According to ML-DFT-r2SCAN, orthorhombic bismuth rhodium copper germanide Bi2Rh2CuGe3 (space group Amm2) has a T_lum (film thickness 10 nm) of 18.4 %.
According to ML-DFT-r2SCAN, orthorhombic intermetallic ZrPtCu (space group Pnma) has a T_lum (film thickness 10 nm) of 25.2 %.
At the ML-DFT-r2SCAN level, MnRuIr3 (space group C2/m) shows a T_lum (film thickness 10 nm) of 8.8 %.
At the ML-DFT-r2SCAN level, YScCu2Ga2 (space group P-3m1) shows a T_lum (film thickness 10 nm) of 37.9 %.
According to ML-DFT-r2SCAN, rhombohedral intermetallic Pd2GaAl4 (space group R-3m) has a T_lum (film thickness 10 nm) of 36.5 %.
At the ML-r²SCAN+rVV10 level, monoclinic scandium bismuth arsenide Sc4Bi5As2 (space group P2/m) shows a T_lum (film thickness 10 nm) of 21.9 %.
According to ML-DFT-r2SCAN, orthorhombic calcium gold nickel germanide CaAuNi2Ge4 (space group Amm2) has a T_lum (film thickness 10 nm) of 25.9 %.
According to ML-DFT-r2SCAN, tetragonal MgZnNi2GePt6Rh (space group P4mm) has a T_lum (film thickness 10 nm) of 18.4 %.
According to ML-DFT-r2SCAN, orthorhombic yttrium nickel silicide Y2Ni3Si5 (space group Ibam) has a T_lum (film thickness 10 nm) of 25.4 %.
At the ML-DFT-r2SCAN level, tetragonal intermetallic TiFePt2 (space group I4/mmm) shows a T_lum (film thickness 10 nm) of 13.4 %.
According to ML-DFT-r2SCAN, SrLaTi2Mn (space group P4/mmm) has a T_lum (film thickness 10 nm) of 23.7 %.
At the ML-DFT-r2SCAN level, TaNbCoFe (space group Pmmm) shows a T_lum (film thickness 10 nm) of 18.8 %.